Machine-learning estimates for real and hypothetical materials (not calculations)

With ML-r2SCAN+rVV10, we obtain for BL Pt₂SbTe₂ (remark: this method failed a lab check) an interlayer separation energy of 0.559 J m⁻². Calculations on bilayer Mn(OH)2 with ML-r2SCAN+rVV10 (remark: this method failed a lab check) yield an interlayer separation energy of 0.568 J m⁻².